Properties predicted by machine learning for known or invented materials:

ML-PBEsol predicts that La5PdBi3 (C2) has a G-modulus of 23 GPa.